At the ML-r²SCAN+U level, Co2InAlO6 [P212121] shows a formation enthalpy of -1.90 eV/atom.

At the ML-PBEsol + spin-orbit coupling level, LiTi4O5 [I4/m] shows a room-temperature resistivity of 52 μΩ cm.

At the ML model of a learned potential level, amorphous Ga0.26Ge0.14Te0.24Se0.36 shows a ρ of 4.81 g/cm^3.

At the ML-HSE06 on a learned potential's paths level, interstitial Se (Se(i)) diffusion in Cs1 Cu2 Sc3 Se6 [C2/m, #12] (path: the easiest) shows a migration energy of 0.48 eV.

At the ML-DFT (r2SCAN) level, amorphous Si43Sr34Al16Ti7 oxide (remark: a learned potential made the glass) shows a per-atom formation energy of -3.16 eV/atom.

According to ML-DFT (r2SCAN), Mg5Zn5Ga4S16 [Cm] (remark: without LO-TO splitting) has a maximum zone-center phonon frequency (no LO-TO splitting) of 409 cm^-1.

According to ML-DFT (r2SCAN), the (10-11) surface of Mn2 Ni3 Si1 [P63/mmc, #194] has a workfunction of 4.15 eV.

At the ML-r²SCAN+rVV10 level, As4 Cu1 K8 Li3 [P-1, #2] (remark: without LO-TO splitting) shows a maximum zone-center phonon frequency (no LO-TO splitting) of 425 cm^-1.

At the ML-r²SCAN+rVV10 level, C15 Ga2 Rb2 Te3 [P3121, #152] shows an intraband plasma frequency of 3.00 eV.

At the ML-DFT (r2SCAN) level, Cu1 Se5 Sr2 Ti1 [Cmc21, #36] shows a predicted band gap of 0.00 eV.

According to ML-hybrid DFT (HSE06), a Be(B) center in B5 Na1 O9 Pb1 [P21/c, #14] (remark: further charges may be stable) has a (1+/0) charge transition level above the VBM of 0.68 eV.

According to ML-r²SCAN+rVV10, As3 Sr4 [Pbam, #55] has a bulk modulus B0 of 40.6 GPa.